# Estimates from a network trained on simulations for possibly hypothetical materials (not calculations)

Task: estimate the ML-r²SCAN result for Cr-doped Cu at 900 K.
Answer: grain-boundary segregation free energy ΔG_seg -0.30 eV

Q: What does an ML model of a dielectric-dependent hybrid+SOC give for K0.5Ag0.5TaO3/PbHf0.75Sn0.25O3 on CaZrO3(001) (remark: this method failed a lab check)?
A: The CBO (second layer − the first layer) is 0.13 eV.

Task: estimate the ML-HSE result for SrMgCr₄Se₄S₄ [F4̄3m].
Answer: ion-clamped dielectric constant 7.39

Q: What does ML-HSE give for Ba2BiSbO6 [Fm-3m]?
A: The ion-clamped dielectric constant is 4.59.

Q: What does ML-r2SCAN+rVV10 with HSE06 band edges give for C2/m TaAs2(20-1) on Pm-3m Ca3BiN(110), fit 2 (remark: this method failed a lab check)?
A: The n-type barrier height is 1.05 eV.

Q: What does ML-r2SCAN+rVV10 give for V_S⁰ in Nd₃NiAlS₇ [P6₃] (sulfur chemical potential at its upper limit)?
A: The formation energy is 3.19 eV.

Task: estimate the ML-r²SCAN result for amorphous Fe48Co25Pb27 (remark: a learned potential made the glass).
Answer: formation energy 0.22 eV per atom

Q: What does ML-r²SCAN give for the (100) face of AlSiTaO₆ [P2₁/c]?
A: The γ_surf is 1.13 J/m^2.

Task: estimate the ML-r²SCAN result for Ca₇Si₂Ag₁₁Pt₄ [Fdd2].
Answer: plasma frequency ω_p 2.84 eV

Task: estimate the ML-r2SCAN+U result for NaZn₂Mn₃O₈ [C2/m].
Answer: conduction-band effective mass 1.10 m0

Task: estimate the ML-r²SCAN result for V_Mo⁰ in FeMo₃ [Fm3̄m] (molybdenum chemical potential at its upper limit).
Answer: formation energy 2.46 eV

Task: estimate the ML-r²SCAN result for Ni₂PtZn [P4/mmm].
Answer: estimated band-gap energy 0.00 eV

Q: What does ML-r²SCAN give for Hf3Al2Ga4 [C2/m]?
A: The formation energy from the elements is -0.47 eV per atom.

Task: estimate the ML-r²SCAN result for BaAg14Se2S7O26 [C2/c].
Answer: formation energy from the elements -0.97 eV per atom

Q: What does ML-r²SCAN give for a Cu₃Al electrode on amorphous HfO₂ (remark: a learned potential made the glass; this method failed a lab check)?
A: The effective workfunction Φ_eff is 3.85 eV.

Q: What does ML-r2SCAN+rVV10 with HSE06 band edges give for KMgF₃(110)/Si(110)?
A: The VBO (film − the substrate) is -6.72 eV.

Task: estimate the ML-r²SCAN result for Hf₃Ti₂Cu₃ [Immm].
Answer: estimated band-gap energy 0.00 eV

Q: What does ML-r2SCAN+rVV10 with HSE06 band edges give for MnIr(101)/Na₃Sb(101̄0) (remark: this method failed a lab check)?
A: The n-type barrier height is -0.23 eV.

Task: estimate the ML-r2SCAN+U and HSE06 result for Ce₂GaCrO₆ [P1].
Answer: static dielectric constant 23.1

Task: estimate the ML-r²SCAN result for HfNb₅AlSn [Pmm2].
Answer: formation energy from the elements -0.22 eV per atom

Task: estimate the ML-r2SCAN+rVV10 result for monolayer BiOBr on Ni(100).
Answer: unrelaxed work of separation W_sep 0.70 J/m^2

Task: estimate the ML-r2SCAN+rVV10 with HSE06 band edges result for a VTe₂ contact to monolayer MoTe₂ (remark: this method failed a lab check).
Answer: n-type barrier height 1.02 eV

Task: estimate the ML-r2SCAN+rVV10 result for Nb₆Mn₆BeGe₅ [P6̄2m].
Answer: plasma frequency ω_p 1.81 eV

Task: estimate the ML-GGA-PBEsol result for the (303̄1) face of LuFe₃Be₂ [P6/mmm].
Answer: E_vac − E_F 4.01 eV

Task: estimate the ML-r2SCAN+rVV10 result for Ba₃Ge₂O [Cmcm].
Answer: bulk modulus B_0 38.8 GPa

Task: estimate the ML-r²SCAN result for Pd₃Ge₂ [R3̄m].
Answer: bulk modulus B_0 141 GPa

Q: What does ML-r²SCAN give for amorphous Si57La30Ni13 oxide (remark: a learned potential made the glass)?
A: The static relative permittivity ε_r is 10.6.

Task: estimate the ML-r²SCAN result for the (102) face of BeSiRb₂ [I4₁/amd].
Answer: γ_surf 0.26 J/m^2

Task: estimate the ML-r²SCAN result for C₂H₅CuO₄P [P2₁/c].
Answer: hole effective mass 11.7 m0

Task: estimate the ML-r²SCAN result for Ge₃As₄ [P4̄3m].
Answer: isotope-pure κ_ph at room temperature, averaged over directions (BTE, r2SCAN) 14.1 W/m-K

Task: estimate the ML-r2SCAN+rVV10 result for amorphous Hf67Al33 oxynitride with 11% N (remark: a learned potential made the glass).
Answer: material density 7.97 g/cm^3

Task: estimate the ML-r2SCAN+rVV10 with HSE06 band edges result for Al(110)/KSmS₂(101̄4) (remark: this method failed a lab check; 4f levels left out).
Answer: n-type barrier height 0.61 eV